Estimated by a model fitted to DFT

Q: What does ML-estimated r2SCAN+rVV10 give for anatase-structured TiO2 (001) covered by CuPd (110) (remark: this method failed a lab check: a work of adhesion's change between two substrates)?
A: The interfacial cleavage energy is 1.2 J m⁻².

Q: What does ML-estimated r2SCAN+rVV10 give for Ti (10-11) [P63/mmc]/Y2O3 (110) [Ia-3] (remark: this method failed a lab check: work of separation)?
A: The work of separation (WoS) is 2.4 J m⁻².

Task: estimate the ML-estimated r2SCAN+rVV10 result for Zr (0001) [P63/mmc]/GaN (0001)A [P63mc] (remark: this method failed a lab check: work of separation).
Answer: work of separation (WoS) 4.4 J m⁻²

Q: What does ML-estimated r2SCAN+rVV10 give for Pd7Se4 (110) [P21212]/Cu2MgSiSe4 (110) [Pmn21] (remark: this method failed a lab check: work of separation)?
A: The work of separation (WoS) is 1 J m⁻².

Q: What does ML-estimated r2SCAN+rVV10 give for Co2Si (001) [Pnma]/NbIr (101) [P4/mmm]?
A: The work of separation (WoS) is 4.5 J m⁻².

Q: What does ML-estimated r2SCAN+rVV10 give for Rh2P (110) [Fm-3m]/NiSi2 (110) [Fm-3m]?
A: The work of separation (WoS) is 3.3 J m⁻².

Q: What does ML-estimated r2SCAN+rVV10 give for BaCO3 (100) [Pnma]/MgF2 (101) [P42/mnm]?
A: The work of separation (WoS) is 0.8 J m⁻².

Q: What does ML-estimated r2SCAN+rVV10 give for Cu (111) [Fm-3m]/HgIn (11-20) [R-3m]?
A: The work of separation (WoS) is 1.9 J m⁻².

Task: estimate the ML-estimated r2SCAN+rVV10 result for LaCuO3 (10-14) [R-3c]/MnAs (10-10) [P63/mmc].
Answer: work of separation (WoS) 2.5 J m⁻²

Task: estimate the ML-estimated r2SCAN+rVV10 result for SiC2N4 (100) [Pn-3m]/P (010) [Cmce].
Answer: work of separation (WoS) 0.2 J m⁻²

Q: What does ML-estimated r2SCAN+rVV10 give for Cs2Se3 (010) [Cmc21]/BaTe3 (001) [P-421m]?
A: The work of separation (WoS) is 0.3 J m⁻².

Q: What does ML-estimated r2SCAN+rVV10 give for HfSiS (001) [P4/nmm]/TiN (100) [Fm-3m]?
A: The work of separation (WoS) is 0.8 J m⁻².